Estimates only: a machine-learned model predicted what each named method would give, and no value below is a calculation or measurement. Some random noise has been added.

Turning to the Sn_Si substitutional defect in the interfacial region of pentavanadium trisilicide/SiGe(110) (remark: an idealized interface), the ML-DFT (r2SCAN) interface segregation energy amounts to -0.40 eV.
For a system consisting of a single oxygen interstitial at the SiGe(110) face beneath a layer of dinickel silicide (remark: an idealized interface), the ML-DFT (r2SCAN) segregation energy per dopant atom is -1.04 eV.
With the ML-DFT (r2SCAN) functional, the relaxed interfacial work of separation for the tin(100)/Fe2P-type palladium silicide (10-11) stack with 5.5 atoms of boron per square nanometre between the layers (remark: not checked against measurements) works out to 1.1 J/m².
Within ML-DFT (r2SCAN), the bulk-to-interface transfer energy (dopant energy at the best interface site minus that in the semiconductor) for an extra platinum atom between lattice sites at the junction of Hf3Ge2 and germanium(110) (remark: an idealized interface) comes to -1.9 eV.
